Machine-learning estimates, not calculations

surrogate HSE06 predicts that a defect pair of an As atom occupying a La lattice site and an Al atom occupying a La lattice site (As_La–Al_La) in hexagonal La2O3 [No. 164] has an association energy (positive = bound) for (Al_La–As_La)^3+ formed from Al_La^+ + As_La^2+ of 0.28 eV.
ML-r²SCAN gives Ge_i diffusion in LiO3Ta [No. 161] (rhombohedral, +2 charge state) a migration barrier of 1.53 eV.
estimated HSE06 gives a defect pair of a S atom occupying a P lattice site and an Ag atom occupying an In lattice site (S_P–Ag_In) in InP an association energy (positive = bound) for (Ag_In–S_P)^0 formed from Ag_In^- + S_P^+ of 0.66 eV.
ML-predicted HSE06 predicts that a defect pair of Li at an interstitial site and C at an interstitial site (Li_i–C_i) in α-quartz O2Si (remark: shallow levels aren't counted) has a charge-state transition level (2+/3+) referenced to the VBM of 1.07 eV.
ML-estimated HSE06 predicts that a defect pair of an O atom occupying a N lattice site and a Cl atom occupying a N lattice site (O_N–Cl_N) in GaN (remark: shallow levels aren't counted) has a charge-state transition level (+/3+) referenced to the VBM of 2.5 eV.
estimated r²SCAN gives vacancy-assisted diffusion of substitutional Cl on O sites in O4SiZr [No. 141] (zircon-type, +1 charge state) a migration barrier of 4.2 eV.
surrogate HSE06 gives Re on La's site next to Sn on La's site in rhombohedral LaAlO3 [R-3c] an association energy (positive = bound) for Fermi level in the middle of the gap of 0.14 eV.
ML-predicted HSE06 gives a defect pair of vanadium at an interstitial site and substitutional Ag in Si an association energy (positive = bound) for (Ag_Si–vanadium_i)^0 formed from Ag_Si^- + vanadium_i^+ of 1.85 eV.